Properties predicted by machine learning for known or invented materials (not first-principles results)

Cu5Sb3As2H5O10 [C2] by ML-r²SCAN → electronic contribution to the dielectric constant from r2SCAN 5.03
gallium telluride [P6_3/mmc], gallium vacancy (V_{Ga}) by ML-HSE (remark: further charges may be stable) → (0/-) thermodynamic transition level above the valence band edge 0.00 eV
HfY5N3 [C2/m], (010) surface by ML-r²SCAN → E_surf 1.35 J/m2
amorphous Ge17Te68Se15 by ML-r2SCAN with HSE06's shift (remark: a learned potential made the glass; this method failed a lab check) → estimated Tauc optical gap 0.71 eV
Sc5AlSb2(102) surface [I4/mcm] by ML-BEEF-vdW, on RPBE's structures → BEEF-vdW-computed energy of adsorption for CO -2.65 eV
ZnPN2(110) surface [I-42d] by ML-r2SCAN+rVV10 → VBM depth below vacuum 5.85 eV
Ge/AlxGa1−xSb (x = 0.875) heterojunction grown on InP(001) by ML-HSE06 + spin-orbit coupling (remark: this method failed a lab check) → valence band lineup (Ge measured from Al0.875Ga0.125Sb) 0.25 eV
Bi3O2S2I [I4mm] by ML-r²SCAN (remark: without LO-TO splitting) → ω_max(Γ) 448 cm-1
melt-quenched amorphous Zr0.38Pb0.3Ti0.22Hf0.1O1.7 by ML-r2SCAN+rVV10 (remark: a learned potential made the glass) → density 6.51 g/cm3
TcLu on amorphous HfSiO4 by ML-r²SCAN (remark: a learned potential made the glass; this method failed a lab check) → effective work function of the metal on the dielectric 3.78 eV
a-Al2O3/crystalline Hf3MoC4 interface, with 2 interfacial O atoms per nm² by ML-r²SCAN (remark: a learned potential made the glass) → W_sep (unrelaxed) 3.29 J/m2
Sr6Y2Ga4Se15 [C2], Mg on Ga's site by ML-r2SCAN with HSE06 band edges (remark: further charges may be stable) → (+/0) thermodynamic transition level above the valence band edge 0.40 eV